# ML estimates for materials that may not exist (not calculations)

formula & symmetry & functional & bulk modulus [GPa] \\
\hline
Ba$_4$SeO$_7$ & P$\bar{1}$, #2 & ML-DFT-r2SCAN & 79 \\
ordered Sb$_{0.5}$As$_{0.5}$Pt$_4$ & R$\bar{3}$m, #166 & ML-DFT-r2SCAN & 209 \\